- monoclinic Ti24MoIr20W3 (space group Cm): ML-DFT (r2SCAN) width of the hyperbolic region 0.000 eV
- tetragonal CoPtPd (space group I4mm): ML-DFT (r2SCAN) width of the hyperbolic region 0.000 eV
- tetragonal Sc3PtPd2 (space group P4/mmm): ML-DFT (r2SCAN) width of the hyperbolic region 0.000 eV
- Mn2FePd (space group I-4m2): ML-DFT (r2SCAN) width of the hyperbolic region 0.000 eV